Machine-learning estimates, not calculations

{"compound": "monoclinic Ta2Te3 (20-1)/trigonal ZrTe2 (0001) interface", "method": "ML-predicted r2SCAN+rVV10", "W_sep [J/m^2]": 0.27}